# Values estimated by a neural network

Task: estimate the ML-r2SCAN meta-GGA result for Al10Fe2La5Ni3 (C2/m, monoclinic).
Answer: elastic constant C12 48 GPa

Task: estimate the ML-r2SCAN+rVV10 result for BiS5Sc7 (Cmcm, orthorhombic).
Answer: elastic constant C12 70 GPa

Q: What does ML-r2SCAN meta-GGA give for AlAs2GaGeSi (P3m1, trigonal)?
A: The elastic constant C12 is 44 GPa.

Q: What does ML-r2SCAN meta-GGA give for Au2MgPd6 (C2/m, monoclinic)?
A: The elastic constant C12 is 143 GPa.